KZnAs (space group P-6m2), temperature: 300 / ML-r2SCAN / average LTC at 300 K excluding isotope scattering, from r2SCAN Boltzmann transport calculations 4.2 W m⁻¹ K⁻¹
Na₂Be₂Si₃O₉ (space group Pnma), at a temperature of 300 K / ML-r2SCAN / phonon thermal conductivity of the isotopically pure crystal 4.9 W m⁻¹ K⁻¹
GdBO₃ (space group R3̄c) / ML-r2SCAN / average LTC at 300 K excluding isotope scattering, from r2SCAN Boltzmann transport calculations 4.0 W m⁻¹ K⁻¹
Cs3Mg2B3TeS13 (space group P-1) / ML-r2SCAN+rVV10 / average LTC at 300 K excluding isotope scattering, from r2SCAN Boltzmann transport calculations 0.64 W m⁻¹ K⁻¹
Cs₃RuF₆ (cesium ruthenium fluoride) (space group C2/m), at a temperature of 300 K / ML-r2SCAN+U / phonon thermal conductivity of the isotopically pure crystal 0.75 W m⁻¹ K⁻¹
CsAsO₃ (space group P2₁/c) / ML-r2SCAN / average LTC at 300 K excluding isotope scattering, from r2SCAN Boltzmann transport calculations 0.66 W m⁻¹ K⁻¹
Cu₃Na₃Ta₂Se₈ (copper sodium tantalum selenide) (space group R3m), temperature: 300 / ML-r2SCAN / average LTC at 300 K excluding isotope scattering, from r2SCAN Boltzmann transport calculations 0.64 W m⁻¹ K⁻¹
Sr₃Cu₂AgBi₃S₉ (space group P1̄), at a temperature of 300 K / ML-r2SCAN+rVV10 / phonon thermal conductivity of the isotopically pure crystal 0.82 W m⁻¹ K⁻¹
Ti(PS4)F (space group C2/c), at 300 K / ML-r2SCAN / phonon thermal conductivity of the isotopically pure crystal 2.83 W m⁻¹ K⁻¹
Al12InGe3Bi2RhO30 (space group P-3) / ML-r2SCAN / average LTC at 300 K excluding isotope scattering, from r2SCAN Boltzmann transport calculations 6.5 W m⁻¹ K⁻¹
Li₃AuO₂ (lithium gold oxide) (space group P4₂/mnm) / ML-r2SCAN+rVV10 / average LTC at 300 K excluding isotope scattering, from r2SCAN Boltzmann transport calculations 4.6 W m⁻¹ K⁻¹
TiP₂O₇ (space group C2/c), at a temperature of 300 K / ML-r2SCAN / phonon thermal conductivity of the isotopically pure crystal 7.9 W m⁻¹ K⁻¹
InGa4P5 (space group Imm2) / ML-r2SCAN+rVV10 / average LTC at 300 K excluding isotope scattering, from r2SCAN Boltzmann transport calculations 52 W m⁻¹ K⁻¹
InGaAsP (space group R3m) / ML-r2SCAN / average LTC at 300 K excluding isotope scattering, from r2SCAN Boltzmann transport calculations 23.4 W m⁻¹ K⁻¹
SrLaAsSe (space group R3m), temperature: 300 / ML-r2SCAN+rVV10 / average LTC at 300 K excluding isotope scattering, from r2SCAN Boltzmann transport calculations 7.9 W m⁻¹ K⁻¹
KTlGa4O8 (space group P63) / ML-r2SCAN / average LTC at 300 K excluding isotope scattering, from r2SCAN Boltzmann transport calculations 1.39 W m⁻¹ K⁻¹